* Ba3CoO4 (space group No. 15): ML-r2SCAN+U hole mass 10.2 m_e
* amorphous Si50Ta29Y21 oxynitride with 30% N: ML-r2SCAN (remark: a learned potential made the glass) estimated E_g (with band tails) 2.84 eV
* monolayer ZrNCl on NiTe2: ML-r2SCAN+rVV10 with HSE06 band edges (remark: this method failed a lab check) n-type barrier height 0.25 eV
* Mn3Ti(PO4)4 (space group No. 6): ML-r2SCAN+U hole mass 2.74 m_e